Wherever a method is named below, the value is a machine-learned estimate of what it would give, not a calculation or measurement. Some random noise has been added.

For the Cu(001)/4H-type SiC(11-20) interface after the addition of C impurities at 8.4e14 cm⁻² (remark: this method failed its lab check), the relaxed separation energy per unit area at the surrogate r2SCAN+rVV10 level of theory is about 1.6 J/m2.
The surrogate r2SCAN+rVV10 data give the interfacial work of separation for NiGe(111) (MnP structure) coated with Cu(111), with C at an areal density of 12.3 nm^-2 at the boundary (remark: this method has passed no lab check, and failed one on pairs that react) as 1.1 J/m².
In the case of the Au(111)/Co2Si-type Ni2Si(210) interface after the addition of B at 1.06 monolayer coverage (remark: not checked against measurements), the work of separation after relaxation from surrogate r2SCAN is about 1.52 J/m2.
The surrogate r2SCAN separation energy per unit area (after relaxation, impurity kept on the side that minimizes the energy) for the interface between TiN(001) and ZnTiO3(10-14) (ilmenite structure) containing 8.0 atoms/nm² of Mn (remark: not checked against measurements) is about 1.4 J/m2.
[surrogate r2SCAN+rVV10] The work of separation (relaxed separated slabs minus the joined interface, per unit area, with the impurity on its preferred side) for the interface between Sn(100) and B-type pentoxide-type Nb2O5(111) containing F at a coverage of 1/2 ML (remark: this method failed a lab check: a work of adhesion's change between two substrates) is about 0.97 J/m².
